Predictions of a model fitted to DFT (not simulated directly):

compound & symmetry & method & hole density of states mass [m_e] \\
\hline
FrRbNpBr4O2 & P1 & ML-r2SCAN+rVV10 & 9.2 \\
BiSe₃O₉ & Cc, #9 & ML-r2SCAN+U & 8.9 \\
RbAgCl₄ & C2/c, #15 & ML-r2SCAN+rVV10 & 8.3 \\
YBi₂O₄I & P4/mmm, #123 & ML-r2SCAN meta-GGA & 2.91 \\
C10H8Ag3PaN2O4S2 & C2/c & ML-r2SCAN+rVV10 & 4.6 \\
LiBaBiO₃ & Pnma, #62 & ML-r2SCAN meta-GGA & 4.4 \\
Na₂TaF₇ & P2₁/c, #14 & ML-r2SCAN meta-GGA & 19.8 \\
α-Cu₂As₂O₇ & - & ML-r2SCAN meta-GGA & 8.1 \\
Cu2FeOsO6 & P21/c & ML-r2SCAN+U & 3.74 \\
C₇H₅Br₂N₃ & P1̄, #2 & ML-r2SCAN+rVV10 & 6.5 \\
HTaWO₆ & R3, #146 & ML-r2SCAN meta-GGA & 6.9 \\
Cs₅SbO₆ & C2/m, #12 & ML-r2SCAN meta-GGA & 8.6 \\